Estimated by a model fitted to DFT

{"compound": "ErMg (111) (Pm-3m)/copper aluminum diselenide (101) (I-42d) interface", "method": "ML-r2SCAN+rVV10", "remark": "this method failed a lab check: work of separation", "work of separation (WoS) [J m-2]": 2.3}
{"compound": "B13C2 (0001) (R-3m)/Zr3Al3C5 (0001) (P6_3/mmc) interface", "method": "ML-r2SCAN+rVV10", "work of separation (WoS) [J m-2]": 3.5}